These calculated values have been blurred a little, so none is exact

Al migration by the interstitial mechanism in Cu2O in Pn-3m (cuprite, charge +3) was studied in approximate r2SCAN (remark: r2SCAN's barrier changed by +0.39 eV from the smaller supercell to the larger, so it may not be converged in the cell's size; The lowest form's or the saddle's largest moves, in the smaller cell and then in HSE06, add up to over 0.8 Å, so HSE06's value is less sure), where its kinetic barrier to long-range diffusion (in all three dimensions) equals 0.84 eV.
Migration of interstitial nitrogen in CaF2 in Fm-3m (fluorite-type, charge -1, unpaired electrons: 2) was studied in approximate r2SCAN, where its rate-limiting migration barrier (in all three dimensions) equals 0.73 eV.
Within approximate r2SCAN, Ta(Hf) diffusing via V(Hf) in charge state -3 in HfO2 in P21/c (monoclinic) is found to have a rate-limiting migration barrier (along [0 0 1]) of 3.35 eV.
Within approximate r2SCAN, the interstitial Mo atom with charge +4 in ZnO in P63mc (wurtzite, unpaired electrons: 2) (remark: In r2SCAN a form with the displaced host atom further from the guest, or the host further rearranged, lies up to 0.8 eV below the lowest compact form) is found to have a rate-limiting migration barrier (within the (0 0 1) plane) of 1.55 eV.
Within approximate r2SCAN, Sc migration by the vacancy mechanism in GaN in P63mc (wurtzite, on Ga's site, paired with a vacancy of Ga, charge -3) is found to have a kinetic barrier to long-range diffusion (within the (0 0 1) plane) of 2.3 eV.
Within approximate r2SCAN, the +2 state of diffusing Cu interstitials in SrTiO3 in I4/mcm (tetragonal, unpaired electrons: 1) is found to have a hopping barrier for long-range diffusion (in all three dimensions) of 1.94 eV.
Within approximate r2SCAN, gallium migration by the interstitial mechanism in SiC in P63mc (4H, charge +3) is found to have a long-range migration barrier (within the (0 0 1) plane) of 1.63 eV.
Si_Mo + V_Mo complex in Mo in Im-3m (bcc) was studied in approximate r2SCAN, where its diffusion barrier (in all three dimensions) equals 1.45 eV.
Migration of the vanadium interstitial in ZrO₂ in P2₁/c (monoclinic, charge state +5) was studied in approximate r²SCAN, where its migration barrier (along [1 0 1]) equals 2.12 eV.
Interstitial Be with charge +2 in Sc2O3 in Ia-3 (bixbyite) was studied in approximate HSE06, where its activation energy for migration (in all three dimensions) equals 1.71 eV.
Within approximate HSE06, the interstitial O atom [0] in silicon (remark: At the highest saddle the closed shell isn't the lowest electronic state) is found to have a rate-limiting migration barrier (in all three dimensions) of 2.61 eV.
Br migration by the interstitial mechanism in ZnTe in F-43m (zinc-blende, charge -1) was studied in approximate r2SCAN, where its kinetic barrier to long-range diffusion (in all three dimensions) equals 0.89 eV.
The Ca interstitial in the +2 charge state in GeO2 (α-quartz) was studied in approximate r2SCAN, where its kinetic barrier to long-range diffusion (along [0 0 1]) equals 0.35 eV.
The +1 state of Co on interstitial sites in Si2N2O (orthorhombic, unpaired electrons: 2) was studied in approximate r2SCAN, where its diffusion barrier (along [0 0 1]) equals 0.08 eV.
Within approximate r2SCAN, Se on Ge moving with a neighbouring V_Ge, q = -2 in Ge in Fd-3m (diamond-cubic) is found to have a migration barrier (in all three dimensions) of 0.89 eV.